Machine-learning estimates, not calculations

estimated r2SCAN predicts that interstitial Si diffusion in ZnS (space group F-43m) (zinc-blende, charge +2) has a migration barrier of 0.87 eV.
ML-predicted HSE06 gives the Na_W-Ni_i complex in bulk 2H-WSe2 a E_B (neutral) of 1.65 eV.
ML-HSE06 gives B occupying one In site with an interstitial F atom as its nearest neighbour in bixbyite In2O3 (space group Ia-3) a Fermi-level-dependent binding energy at mid-gap of 0.52 eV.
surrogate r2SCAN predicts that the Na_C-V_C pair in TaC (rock-salt) has an activation energy for migration of 5.41 eV.
estimated HSE06 predicts that a nearest-neighbor pair of an Al atom occupying a Mg site and Ag replacing a Mg atom in periclase (MgO) (remark: shallow levels aren't counted) has a (+2/+1) level measured from the valence band maximum of 0.37 eV.
ML-estimated HSE06 gives N at a site normally held by O immediately neighbouring the K_i defect in monoclinic HfO2 (space group P21/c) (remark: shallow levels aren't counted) a +3/+2 thermodynamic level below the CBM of 4.24 eV.
ML-predicted HSE06 predicts that the As_Ge-O_Ge complex in diamond-cubic Ge (space group Fd-3m) has a fixed-charge binding energy for As_Ge(+1) + O_Ge(-2) → As_Ge–O_Ge(-1) of 1.42 eV.
surrogate HSE06 gives B substituting for Al paired with Sr replacing an Al atom in w-AlN (remark: shallow levels aren't counted) a +2/+1 charge-state transition energy above the VBM of 0.08 eV.
estimated HSE06 predicts that mobile interstitial Ti [+1] in InP (space group F-43m) (zinc-blende) has a rate-limiting migration barrier of 1.3 eV.
ML-r2SCAN predicts that the interstitial Co atom [0] in ZnO (space group P63mc) (wurtzite) has an activation energy for migration of 0.45 eV.
estimated r2SCAN predicts that silicon migration by the interstitial mechanism in SnO (space group P4/nmm) (tetragonal, charge -2) has a rate-limiting migration barrier of 0.98 eV.
ML-predicted HSE06 predicts that a P_Si substitution next to Zr in place of one Si atom in β-Si3N4 has a binding energy (positive if they attract) (P_Si(-1) + Zr_Si(-2) → P_Si–Zr_Si(-3)) of 0.91 eV.
ML-predicted r2SCAN gives N_int(+1) in garnet Y3Al5O12 an activation energy for migration of 1.64 eV.
estimated r2SCAN predicts that interstitial Ge atoms in charge state +2 in Al2O3 (space group R-3c) (corundum) has a migration barrier of 2.52 eV.
ML-r2SCAN gives mobile interstitial Ni [+1] in SiGe (ordered zinc-blende) an activation energy for migration of 0.31 eV.
estimated HSE06 gives carbon on the oxygen site paired with zirconium in place of one tin atom in tetragonal rutile SnO2 a pair binding energy at total charge +4 of 0.33 eV.
ML-estimated HSE06 gives Cu at an interstitial site paired with the Be-on-Ga substitution at nearest-neighbour distance in β-Ga2O3 (space group C2/m) (remark: shallow levels aren't counted) a +2/+1 transition level relative to the CBM (downward) of 3.7 eV.
estimated HSE06 predicts that the Ni_Zr-Re_Zr pair in monoclinic ZrO2 (remark: shallow levels aren't counted) has a ε(0/-1) above the valence band maximum of 3.22 eV.
estimated HSE06 predicts that the Re-on-B substitution as a nearest neighbour of the O_i defect in cubic BN has a stabilization energy of the pair in Re_B(0) + O_i(-2) → Re_B–O_i(-2) of 1.99 eV.
surrogate HSE06 gives a single P vacancy and one Ti atom in place of a host Ga atom on neighbouring sites in zinc-blende GaP (remark: shallow levels aren't counted) a -1/-2 ionization level above the VBM of 1.7 eV.
estimated HSE06 gives Ni interstitial in charge state +2 in 4H-SiC a migration enthalpy of 2.44 eV.
surrogate r2SCAN predicts that I_Ru + V_Ru complex in hcp Ru has a migration barrier of 2.36 eV.
ML-predicted r2SCAN predicts that the interstitial As atom [+3] in TiO2 (rutile) has a migration barrier of 1.38 eV.
ML-predicted HSE06 gives interstitial S atoms, q = 0 in GaSb (zinc-blende) an activation energy for migration of 0.9 eV.